ML estimates for real and hypothetical materials:

With ML-r2SCAN+rVV10, we obtain for a neutral vacancy on the O sublattice in NaSr$_{2}$AsO (P4/nmm, no. 129) (oxygen chemical potential at its upper limit) an energy of formation of 6.9 eV.

Calculations on P42/mnm RuO2(110) on Cmc21 Ca3Ti2O7(100) with ML-r2SCAN+rVV10 with HSE06 band edges (remark: this method failed a lab check) yield a φ$_{Bn}$ of 2.0 eV.

Calculations on ordered Ba$_{0.5}$Ca$_{0.5}$S (R-3m, no. 166) with ML-r2SCAN, quasi-harmonic to first order yield an α$_{V}$/3 at 300 K (r2SCAN) of 14 ×10⁻⁶ K⁻¹.

With ML-HSE06 + spin-orbit coupling, we obtain for In0.375Ga0.625As/GaAs0.5Sb0.5 on AlAs0.75Sb0.25(001) (remark: this method failed a lab check) a valence band offset of In$_{0.375}$Ga$_{0.625}$As with respect to GaAs$_{0.5}$Sb$_{0.5}$ of -0.4 eV.

With ML-r2SCAN+rVV10, we obtain for RbMn$_{3}$ZnAg$_{2}$Cl$_{11}$ (P6$_{3}$/mmc, no. 194) a hole eff. mass of 5 m0.

With ML-DFT-r2SCAN, we obtain for one niobium and one magnesium atom with their lattice sites swapped in Mg$_{4}$Nb$_{2}$O$_{9}$ (P6$_{3}$/m, no. 176) (charge: 0) a close anti-site pair energy of 2.1 eV.

With ML-HSE06 + spin-orbit coupling, we obtain for Al0.125Ga0.875As0.375Sb0.625/Si0.03125Ge0.84375Sn0.125 on In0.125Ga0.875As(001) (remark: this method failed a lab check) a conduction band offset of Si$_{0.03125}$Ge$_{0.84375}$Sn$_{0.125}$ with respect to Al$_{0.125}$Ga$_{0.875}$As$_{0.375}$Sb$_{0.625}$ of -0.4 eV.

Calculations on Sc4Fe7C9 (Cm) with ML-DFT-r2SCAN yield a ΔH$_{f}$ of -0.2 eV atom⁻¹.

Calculations on 1L-MoTe$_{2}$/Ti(0001) with ML-r2SCAN+rVV10 yield an energy per unit area to separate the interface into unrelaxed slabs of 1.6 J m-2.

Calculations on one iron and one rhenium atom with their lattice sites swapped in Fe$_{2}$ReIn (Cmcm, no. 63) (charge: 0) with ML-DFT-r2SCAN yield a close anti-site pair energy of 0.3 eV.

With ML-r2SCAN+rVV10, we obtain for Co(0001) on top of V-terminated A15-type V$_{3}$Si(001) (remark: this method failed a lab check) an interface separation energy of 4.3 J m-2.

With ML-DFT-PBEsol, we obtain for YRu$_{2}$N$_{3}$ (11-21) (P-3m1, no. 164) a work function of 3.8 eV.

Calculations on AgS$_{14}$TiO$_{32}$ (100) (P1, no. 1) with ML-DFT-r2SCAN yield a surface formation energy of 0.2 J m-2.

With ML-DFT-r2SCAN, we obtain for MoSi (I4$_{1}$/amd, no. 141) a predicted energy band gap of 0.0 eV.

Calculations on 1L-HfSe$_{2}$/Td-WTe$_{2}$ with ML-r2SCAN+rVV10 yield an energy per unit area to separate the interface into unrelaxed slabs of 0.3 J m-2.

Calculations on the In$_{0.1875}$Al$_{0.3125}$Ga$_{0.5}$P/GaP heterojunction grown on GaAs(001) with ML-HSE06 + spin-orbit coupling (remark: this method failed a lab check) yield a conduction band offset of GaP with respect to In$_{0.1875}$Al$_{0.3125}$Ga$_{0.5}$P of -0.1 eV.

With ML-r2SCAN+rVV10, we obtain for K$_{2}$ScIn$_{3}$Te$_{6}$ (P-3m1, no. 164) a ΔH$_{f}$ of -0.9 eV atom⁻¹.

Calculations on ordered Mg$_{0.5}$Zn$_{0.5}$S (Cm, no. 8) with ML-DFT-r2SCAN yield a static dielectric constant κ of 7.

With ML-DFT-HSE06, we obtain for Ge$_{6}$H$_{16}$CaN$_{14}$O$_{10}$ (P2$_{1}$, no. 4) a predicted energy band gap of 5.1 eV.

With an ML model of the study of a defect (r2SCAN, against HSE06's band edges), we obtain for Al on the Sn site in Ba$_{3}$In$_{8}$Al$_{6}$Sn$_{6}$O$_{35}$F$_{2}$ (C2, no. 5) (remark: further charges may be stable) a defect formation energy E$_{f}$ (E$_{F}$ at midgap, most favorable chemical potentials) of 1.1 eV.

Calculations on MnTiSe$_{4}$ (P1, no. 1) with ML-rev-vdW-DF2 yield a ΔH$_{f}$ of -0.8 eV atom⁻¹.

Calculations on Y$_{4}$AuBi$_{2}$As (102) (P4/mmm, no. 123) with ML-r2SCAN+rVV10 yield a surface formation energy of 0.9 J m-2.

With ML-r2SCAN+rVV10 with HSE06 band edges, we obtain for AgMg(110) on top of pseudobrookite-type Ta$_{3}$N$_{5}$(110) a φ$_{Bn}$ of 0.2 eV.

With ML-evGW0, we obtain for Mg$_{4}$ZrScSn$_{2}$P$_{8}$ (P-1, no. 2) a predicted energy band gap of 0.8 eV.